Estimates, from a fitted model

Table. ML-estimated lattice constant c [ångströms].
I4/mcm Ru5PB2 | 9.05
I4/m BaFe2Te4 | 5.50
rhombohedral O6PbTa2 (R3m) | 11.58
hexagonal In2Li2Sr (P6_3/mmc) | 11.30
tetragonal Gd2Ge2O5S2 (I4/mmm) | 13.01
hexagonal Co0.9Rh0.1 (P6_3/mmc) | 4.979
trigonal As5Ce4Sr2 (P-3m1) | 10.59
I4/mmm SrFe2Sb1.02P0.98 | 12.63
P63/m Lu(HO)3 | 3.496
tetragonal Na2Ni6O7 (P4_2nm) | 7.54
P-3 CaMnV2Ag2O8 | 7.32
tetragonal Dy2O5PdSr (P4/mbm) | 5.74
P-62m Hf0.15Zr5.8Cr0.85Te2.2 | 4.095
tetragonal Br2Ca3Fe2O5 (I4/mmm) | 17.49
tetragonal AuCeSn2 (P4/nmm) | 9.47
rhombohedral KScTe1.2S0.8 (R-3m) | 26.74